Machine-learning estimates for materials that may not exist.

[ML-r²SCAN on a learned potential's paths] Ca3P4 (P21/c, monoclinic), vacancy-mediated calcium self-diffusion, ion charge: 3, path: the easiest: migration barrier = 1.11 eV
[ML-r2SCAN] stack with Tb oxide between amorphous SiO2 and amorphous HfO2 (remark: a learned potential made the glass; this method failed a lab check; the HfO2 is largely crystalline): threshold shift = -0.410 V
[ML-r²SCAN+rVV10] two-layer NiC4Br2H8O4 (remark: this method failed a lab check): work of separation = 0.279 J/m²
[ML-HSE06] TiGeF6(-211) (P-1, triclinic), from the bulk band edges: ionization energy = 8.87 eV
[ML-r²SCAN with HSE06 band edges] Mg3Al9C3N7 (P-1, triclinic), nickel substitutional on aluminum (remark: further charges may be stable): transition level above valence band (0/-1) = 1.28 eV
[ML-r2SCAN] amorphous SiO2/HfO2 gate stack with 75% Li–25% Tl oxide dipole layer (remark: a learned potential made the glass; this method failed a lab check; the HfO2 is largely crystalline): threshold shift = -1.044 V
[ML-HSE06 on a learned potential's paths] YP5 (P21/m, monoclinic), vacancy-mediated yttrium self-diffusion, ion charge: 3, path: the easiest: migration barrier = 1.71 eV
[ML-r²SCAN+rVV10] In3PPoSe2 (Cm, monoclinic) (remark: without LO-TO splitting): highest zone-center phonon frequency = 323 cm-1
[ML-r²SCAN+rVV10 with HSE06 band edges] SrO(100) covered by Ag2SO4(011), fit 2: valence offset (film less substrate) = -0.52 eV
[ML-HSE06] Cs3Sc2Cl9 (R-3c, rhombohedral): estimated band gap = 5.35 eV
[ML-r2SCAN] Rh2Al3(10-10) (P-3m1, trigonal): work function = 4.30 eV
[ML-HSE06 + spin-orbit coupling] InxGa1−xAs (x = 0.125)/In0.1875Al0.3125Ga0.5As0.875Sb0.125 heterostructure on a (001) GaAs0.5P0.5 substrate (remark: this method failed a lab check): hole barrier from the first layer into the second = -0.09 eV
[ML-r2SCAN] Zr7Sc8GaN11 (R-3m, rhombohedral): phonon-limited resistivity at 300 K = 41.6 μΩ cm
[ML-r2SCAN] La3Zr2Sn2Zn(001) (Cmcm, orthorhombic): work function = 2.94 eV
[ML-r²SCAN+rVV10] amorphous Ge42Si18Te40 (remark: a learned potential made the glass): density = 4.95 g/cm³
[ML-r²SCAN with HSE06's shift] a-(SiO2)0.675(P2O5)0.192(B2O3)0.132 (remark: a learned potential made the glass; this method failed a lab check): estimated Tauc gap = 7.79 eV
[ML-HSE06 + spin-orbit coupling] ZnTe/Hg0.125Mg0.875S0.25Se0.4375Te0.3125 heterostructure on a (001) ZnTe substrate (remark: this method failed a lab check): electron barrier from the first layer into the second = -0.65 eV
[ML-r²SCAN with HSE06 band edges] Cu2Ga2SeS3 (C2), F on S's site (remark: further charges may be stable): transition level above valence band (0/-1) = 1.36 eV
[ML-r2SCAN] Ti2Be3Cd3Se4S4 (Pmmm, orthorhombic): bulk modulus = 65 GPa
[ML-r2SCAN] Ce2Al41Cr4W2 (P3m1, trigonal): plasma frequency = 2.13 eV
[ML-r2SCAN] CsInSb3P (Pnma, orthorhombic), temperature: 300: mean lattice thermal conductivity with one isotope of each element at 300 K by the Boltzmann equation in r2SCAN = 1.38 W/(m K)
[ML-G0W0 with spin-orbit coupling] CsAl3Se4 (I422, tetragonal): estimated band gap = 4.02 eV
[ML-r2SCAN] SrAu2 (P6/mmm, hexagonal): phonon-limited resistivity at 300 K = 11.6 μΩ cm
[ML-r2SCAN] SnGa8Al2 (P-1): plasma frequency = 7.95 eV